Machine-learning estimates, not calculations

{"compound": "P-6m2 WN(10-10)/C2/c SrAl4O7(100) junction", "method": "ML-r²SCAN+rVV10", "remark": "this method failed a lab check: work of separation", "work of separation [J/m^2]": 0.92}
{"compound": "Fm-3m Th(111)/Cmcm V2B3(010) junction", "method": "ML-r²SCAN+rVV10", "work of separation [J/m^2]": 3.66}
{"compound": "P6/mmm ScB2(0001) on P4/mmm TiAl(001)", "method": "ML-r²SCAN+rVV10", "work of separation [J/m^2]": 7.63}
{"compound": "Im-3m Na(100)/Cmc2_1 Rb2S3(100) junction", "method": "ML-r²SCAN+rVV10", "remark": "this method failed a lab check: work of separation", "work of separation [J/m^2]": 1.22}
{"compound": "Pm-3m PrB6(111) on P63/mmc Sc2O2S(0001)", "method": "ML-r²SCAN+rVV10", "remark": "this method failed a lab check: work of separation", "work of separation [J/m^2]": 0.98}
{"compound": "Fm-3m NiO(100)/Fm-3m SrS(100) junction", "method": "ML-r²SCAN+rVV10", "work of separation [J/m^2]": 0.68}
{"compound": "Fm-3m Pt(100)/Fm-3m NdTe(100) junction", "method": "ML-r²SCAN+rVV10", "work of separation [J/m^2]": 3.16}
{"compound": "Fm-3m GdSb(100)/Cmcm ScGe2(010) junction", "method": "ML-r²SCAN+rVV10", "work of separation [J/m^2]": 1.45}